Crystal, Symmetry, Case, Functional, Remark, Result
In4Ta2O11, P-1, Mn_Ta defect, ML-r2SCAN with HSE06 band edges, further charges may be stable, (+/0) donor level above the valence band 0.9 eV
LiHfReN4, Pna21, -, ML-r2SCAN+rVV10, -, predicted energy gap 2.0 eV